LaAu3 (R-3) was studied in ML-DFT (r2SCAN), where its bulk modulus equals 88 GPa.

RbMgSb (0 0 1) (P4/nmm) was studied in ML-r2SCAN+rVV10, where its E_vac − E_VBM equals 2.01 eV.

Sc3PdO6 (11-23) (R-3) was studied in ML-DFT (r2SCAN), where its E_vac − E_VBM equals 5.23 eV.

The point defect P_C in Y4C7 (P21/c) was studied in ML-hybrid DFT (HSE06) (remark: further charges may be stable), where its (+/0) defect level above the top of the valence band equals 0.73 eV.

Within ML-DFT (r2SCAN), Co3CuSb4 (P2/m) is found to have an ω_p of 4.14 eV.

Ga2ScAs3 (0 1 0) (Pmn21) was studied in ML-RPBE, where its ΔE_O (RPBE) equals 0.47 eV.

Within ML-hybrid DFT (HSE06), FeNb2TeO8 (P3m1) is found to have an estimated energy gap of 1.99 eV.

Within ML-r2SCAN+rVV10 with HSE06 band edges, Cu(001) bonded to Y2Si2O7(110) is found to have an n-SBH of 2.38 eV.